Surrogate-model predictions

1. B32 LiGa(100) deposited on cubic ScPtSb(100): ML-estimated r2SCAN+rVV10 (remark: this method failed a lab check: work of separation) work of separation 2.03 J/m²